ML estimates for real and hypothetical materials (not simulated directly).

* trigonal Er2O2(HfN2) (P-3m1, #164): ML-DFT (r2SCAN) (remark: 4f levels left out) predicted slope of Eg versus the natural logarithm of volume 0.52 eV